ML estimates for real and hypothetical materials (not calculations):

Crystal, Space group, Functional, Elastic constant (C11) [GPa]
tetragonal Zn₂Mn₂Sc₃Zr₂Y₃, P4/mmm, ML-r²SCAN, 109
tetragonal Ga₂ZnIr₃, P4/mmm, ML-r²SCAN, 381
tetragonal BaIrGe₂Ga, P4/mmm, ML-r²SCAN, 158
Ga2Ti2Te7, P21, ML-r²SCAN, 58
Sc4NiMg3, P4/mmm, ML-r²SCAN, 93
tetragonal Al₂ZnCo₂NiZr₃, I4/m, ML-r²SCAN, 187
Ag2CdZrTe2S2, C2, ML-r2SCAN+rVV10, 57
LiZnSbO4, R3, ML-r²SCAN, 165
Mn16Cu3GeRh4O32, P-1, ML-r2SCAN+U, 234
rhombohedral Ni₁₅Cu₃Cd₂Sc₁₂Pr, R-3m, ML-r²SCAN, 175
triclinic C₃H₁₄FTi₂InN₂O₇, P-1, ML-r2SCAN+rVV10, 60
tetragonal Zn₂Mg₈Ce₃Ca₄Sb, I-4m2, ML-r²SCAN, 62
tetragonal Pt₁₀In₉ZnZr₃, I-4m2, ML-r²SCAN, 198
monoclinic GaPd₂Y₃, P2₁/m, ML-r²SCAN, 107
orthorhombic Zn₃La₂Si, Fmmm, ML-r²SCAN, 120
orthorhombic Pt₂Hg₂FeZn₂Ti₄, Pmmm, ML-r2SCAN+rVV10, 204
rhombohedral Al₃ZnLa₂, R-3m, ML-r²SCAN, 131
tetragonal V₂Ti₂La₃Sr₂N₁₀, P-4m2, ML-r²SCAN, 245
orthorhombic Rh₈AgIn₈Sc, I2₁2₁2₁, ML-r²SCAN, 221
hexagonal LaSr₂NaSe₄, P-6m2, ML-r2SCAN+rVV10, 84
monoclinic MgCa₂Si₂, C2/m, ML-r²SCAN, 103
Ca3Cu2TiO9, C2, ML-r2SCAN+U, 221
Co3Zn(OH)6Cl2, P-3m1, ML-r2SCAN+rVV10, 122
tetragonal Mn₂Pt₂RuCrTi₂, P-4m2, ML-r²SCAN, 291